Machine-learning estimates, not calculations

[estimated HSE06] 4H-carborundum, In_Si-Mg_Si complex: binding energy (positive if they attract) (between neutral defects) = 0.38 eV
[estimated HSE06] monoclinic HfO2 (P21/c), Ba on Hf's site next to interstitial Mn: binding energy (positive if they attract) (Ba_Hf(-2) + Mn_i(0) → Ba_Hf–Mn_i(-2)) = 0.38 eV
[estimated HSE06] monoclinic zirconium oxide (P2₁/c, #14), Na_Zr-Se_O complex (remark: shallow levels aren't counted): transition level below conduction band (-1/-3) = 2.66 eV
[surrogate HSE06] β-gallia (C2/m, #12), Ca_Ga-Sn_Ga complex: binding energy (positive if they attract) (Ca_Ga(-1) + Sn_Ga(+1) → Ca_Ga–Sn_Ga(0)) = 0.42 eV